At the ML-r2SCAN on a learned potential's paths level, Mo migration by the vacancy mechanism in ZrTa2Mo [Immm] (path: the easiest) shows a migration energy barrier of 2.0 eV.
According to ML-r2SCAN on a learned potential's paths, O_{i} migration in Sr2Mg3O5 [Cmmm] (ion charge: -2, path: the easiest) has a migration energy barrier of 0.8 eV.
According to ML-r2SCAN on a learned potential's paths, strontium vacancy diffusion in SrNbO4 [P-1] (ion charge: 2, path: the easiest) has a migration energy barrier of 1.5 eV.
According to ML-r2SCAN on a learned potential's paths, O migration by the vacancy mechanism in SrO2 [P42/mnm] (path: the easiest) has a migration energy barrier of 1.0 eV.
According to ML-r2SCAN on a learned potential's paths, Zr_{i} migration in Zr [Im-3m] (path: the easiest) has a migration energy barrier of 0.1 eV.
At the ML-r2SCAN on a learned potential's paths level, Zn migration by the vacancy mechanism in Zn4SeTe3 [P-43m] (charge: 2, path: the easiest) shows a migration energy barrier of 1.2 eV.
According to ML-HSE06 on a learned potential's paths, Bi migration by the interstitial mechanism in ScBiWO6 [P212121] (charge: 3, path: the easiest) has a migration energy barrier of 0.8 eV.
According to ML-HSE06 on a learned potential's paths, Li migration by the interstitial mechanism in LiAlSe2 [I-42d] (charge: 1, path: the easiest) has a migration energy barrier of 0.4 eV.
According to ML-r2SCAN+U on a learned potential's paths, Cu_{i} migration in CuTaSi2O6 [C2/c] (ion charge: 1, path: the easiest) has a migration energy barrier of 0.6 eV.
At the ML-r2SCAN on a learned potential's paths level, Ti migration by the vacancy mechanism in AlTiO3 [Cc] (charge: 2, path: the easiest) shows a migration energy barrier of 2.0 eV.
At the ML-r2SCAN+rVV10 on a learned potential's paths level, oxygen vacancy diffusion in FrBiO2 [C2/c] (ion charge: 2, path: the easiest) shows a migration energy barrier of 0.6 eV.
According to ML-r2SCAN on a learned potential's paths, Pd migration by the interstitial mechanism in CaPd2Mg2 [I4/mmm] (path: the easiest) has a migration energy barrier of 0.5 eV.
According to ML-r2SCAN on a learned potential's paths, lanthanum vacancy diffusion in LaBiO3 [Pnma] (ion charge: 3, path: the easiest) has a migration energy barrier of 2.4 eV.
At the ML-r2SCAN+U+rVV10 on a learned potential's paths level, Cu migration by the vacancy mechanism in CuCl2 [R-3m] (charge: 2, path: the easiest) shows a migration energy barrier of 0.8 eV.
At the ML-r2SCAN on a learned potential's paths level, In_{i} migration in In3As2P [Imm2] (ion charge: 3, path: the easiest) shows a migration energy barrier of 0.8 eV.
According to ML-r2SCAN+rVV10 on a learned potential's paths, bismuth vacancy diffusion in SrCaZnBi2 [Aea2] (ion charge: -3, path: the easiest) has a migration energy barrier of 1.1 eV.
At the ML-r2SCAN on a learned potential's paths level, strontium vacancy diffusion in Sr3Cr2O9 [C2/c] (ion charge: 2, path: the easiest) shows a migration energy barrier of 1.3 eV.
According to ML-r2SCAN on a learned potential's paths, lithium vacancy diffusion in LiSc4Zn5 [C2/m] (path: the easiest) has a migration energy barrier of 0.9 eV.
According to ML-r2SCAN on a learned potential's paths, S migration by the vacancy mechanism in Rh7Pb4S4 [C2/m] (path: the easiest) has a migration energy barrier of 2.5 eV.
According to ML-r2SCAN on a learned potential's paths, yttrium vacancy diffusion in YVO4 [C2/m] (ion charge: 3, path: the easiest) has a migration energy barrier of 1.9 eV.
According to ML-HSE06 on a learned potential's paths, Fe_{i} migration in Fe3WN4 [Pmn2_1] (ion charge: 2, path: the easiest) has a migration energy barrier of 1.0 eV.
According to ML-r2SCAN on a learned potential's paths, barium vacancy diffusion in Ba2SiO4 [Pnma] (ion charge: 2, path: the easiest) has a migration energy barrier of 1.7 eV.
According to ML-r2SCAN on a learned potential's paths, germanium vacancy diffusion in Sr2Zn10Ge [Pm-3m] (path: the easiest) has a migration energy barrier of 1.7 eV.
According to ML-r2SCAN on a learned potential's paths, Sr_{i} migration in SrPdBN [P4/nmm] (path: the easiest) has a migration energy barrier of 1.0 eV.
At the ML-r2SCAN on a learned potential's paths level, oxygen vacancy diffusion in double perovskite Ba2HoTaO6 (ion charge: -2, path: the easiest) shows a migration energy barrier of 0.8 eV.
According to ML-r2SCAN on a learned potential's paths, molybdenum vacancy diffusion in Ti3MoC4 [I4/mmm] (path: the easiest) has a migration energy barrier of 4.4 eV.
At the ML-HSE06 on a learned potential's paths level, Bi migration by the vacancy mechanism in Ho2AlBiBr2O5 [Pm-3m] (charge: 3, path: the easiest) shows a migration energy barrier of 2.9 eV.
At the ML-HSE06 on a learned potential's paths level, K migration by the vacancy mechanism in KLiS [P63/mmc] (charge: 2, path: the easiest) shows a migration energy barrier of 0.4 eV.
At the ML-r2SCAN on a learned potential's paths level, S_{i} migration in Ga3AsS2 [P-3m1] (path: the easiest) shows a migration energy barrier of 0.7 eV.
At the ML-HSE06 on a learned potential's paths level, O migration by the vacancy mechanism in Mg2MnNi3O8 [P-1] (charge: -2, path: the easiest) shows a migration energy barrier of 1.3 eV.
At the ML-r2SCAN on a learned potential's paths level, Cs migration by the vacancy mechanism in CsBeF3 [Pm-3m] (charge: 1, path: the easiest) shows a migration energy barrier of 0.9 eV.
According to ML-HSE06 on a learned potential's paths, H_{i} migration in C9H5AsS2 [P2_1/c] (ion charge: 1, path: the easiest) has a migration energy barrier of 0.6 eV.